Neural-network predictions for possibly hypothetical materials (not first-principles results)

| Crystal | Space group | System | Theory | Result |
|---|---|---|---|---|
| MoP2Te2 | P3m1 | temperature: 300 | ML-r2SCAN+rVV10 | direction-averaged phonon thermal conductivity of the isotopically pure crystal at room temperature from the Boltzmann transport equation with r2SCAN 21.1 W/m-K |
| Sc2Sn2O5 | P4bm | for T = 300 K | ML-r²SCAN | phonon thermal conductivity of the isotopically pure crystal 4.5 W/m-K |
| Rb2LiIrF6 | Fm-3m | for T = 300 K | ML-r²SCAN | phonon thermal conductivity of the isotopically pure crystal 1.87 W/m-K |
| K2Sr2(CO3)3 | Amm2 | at 300 K | ML-r²SCAN | phonon thermal conductivity of the isotopically pure crystal 1.19 W/m-K |